Surrogate-model predictions

P-31m Ta2N(10-10) on Cmcm DyCl3(001)
functional: ML-predicted r2SCAN+rVV10
remark: this method failed a lab check: work of separation
work of separation per unit area: 1.13 J m⁻²

gallium(001)/Zr5Si3(10-11)
functional: ML-predicted r2SCAN+rVV10
work of separation per unit area: 2.83 J m⁻²

LaPt2(111)/Co2MnSi(211)
functional: ML-predicted r2SCAN+rVV10
work of separation per unit area: 3.05 J m⁻²

yttrium dodecaboride (111)/YPt2(111)
functional: ML-predicted r2SCAN+rVV10
work of separation per unit area: 5.23 J m⁻²